Learned estimates of DFT results for materials that may not exist

[an ML model of the study of adsorption in HSE06 (starting from r²SCAN's structures)] Er₄SiO₃ in Cmmm, (311) slab: adsorption energy of OH by HSE06 = -2.24 eV
[ML-r²SCAN with HSE06's shift] melt-quenched amorphous Ag–Ge–Sb–P (34 at.% Ag, 15 at.% Ge, 39 at.% Sb and 12 at.% P) (remark: a learned potential made the glass; this method failed a lab check): predicted Tauc gap = 0.39 eV
[ML-r²SCAN] CsSnAs in P6₃mc, (112̄3) slab: ionization potential = 2.63 eV
[ML-r²SCAN] Er₃Mg₄Zn₂Ga₈Pd₃ in Imm2: plasma energy in r2SCAN = 3.90 eV